Estimates, from a fitted model

ML-estimated Debye temperature Θ_D [kelvin]:
W2LaSi2 | 329
Ni2CeB2 | 387
Pt3Au0.96Zn0.04 | 223
LiNSr | 372
Au0.4Pt0.6Te2 | 188
La3As6Pt20 | 214
Nb0.17Zr0.83 (Im-3m, cubic) | 205
ScCu0.4Ni0.6Sn | 345
Pb2Gd | 154
NiCu2Te3 | 208
InTmSn | 218
CaNi0.33Zn0.67B0.97N0.94 | 496
CdYCsTe3 (Cmcm, orthorhombic) | 143
BeGeAs2 | 410
Co7Y2C3 | 444
AgSn2Bi | 151
Cr2PrSi2 | 395
LaSn0.02FeGe2.98 | 301
Ce2Br5 | 161
LaBi0.8In0.2SSeO | 221
In2Si3Rh3 | 340
Cu12Te13As4 | 175
Na2Cs (P6_3/mmc, hexagonal) | 88.4
Ho3Ag4Sn4 | 252